# Estimates from a network trained on simulations for possibly hypothetical materials (not simulated directly)

amorphous (SiO2)0.568(SrO)0.295(Nb2O5)0.136 was studied in ML-r2SCAN+rVV10 (remark: a learned potential made the glass), where its formation energy equals -3.06 eV/atom.
amorphous Zr14Se86 (at.%) was studied in ML-r2SCAN+rVV10 (remark: a learned potential made the glass), where its formation energy equals -0.31 eV/atom.